ML estimates (not first-principles results):

1. Pu2HfO6 [P-31m]: ML-r²SCAN estimated smallest direct gap 0.85 eV
2. Na$_3$O$_5$ [C2/c]: ML-r2SCANh estimated smallest direct gap 1.46 eV
3. Ba$_2$Mo$_3$P$_6$C$_3$ [P4$_2$/ncm]: ML-HSE06 estimated smallest direct gap 0.62 eV
4. Cs2Sb4S7 [P21/c]: ML-r2SCAN+rVV10 estimated smallest direct gap 1.82 eV
5. InRuO$_4$ [Pnc2]: ML-r²SCAN estimated smallest direct gap 0.78 eV
6. ordered Ba$_{0.5}$Ca$_{0.5}$Te [I-42d]: ML-HSE06 estimated smallest direct gap 2.90 eV
7. Rb$_2$MnSn$_3$O$_8$ [P-6m2]: ML-r2SCAN+U estimated smallest direct gap 1.33 eV
8. C$_{16}$H$_{28}$N$_2$Se$_5$S [P1]: ML-r2SCAN+rVV10 estimated smallest direct gap 2.57 eV
9. K(BF4)Xe2 [I-4]: ML-HSE06 estimated smallest direct gap 5.69 eV
10. ordered Cs$_{1.5}$Na$_{0.375}$Li$_{0.125}$CrO$_4$ [P-3m1]: ML-r²SCAN estimated smallest direct gap 2.96 eV
11. K3CaHAs2O8 [C2/m]: ML-GW (G0W0@r2SCAN) estimated smallest direct gap 7.58 eV
12. AgC3Se4Cl [P3m1]: ML-HSE06 estimated smallest direct gap 2.42 eV
13. CsLiOsF$_6$ [P312]: ML-HSE06 estimated smallest direct gap 2.40 eV
14. KCrTeSe [F-43m]: ML-r2SCAN+rVV10 estimated smallest direct gap 1.01 eV
15. CaMnO₆Tc₂ [P4₂/nmc, No. 137]: ML-r2SCAN+U estimated smallest direct gap 1.27 eV
16. BP [P6$_3$mc]: ML-HSE06+D3 estimated smallest direct gap 3.78 eV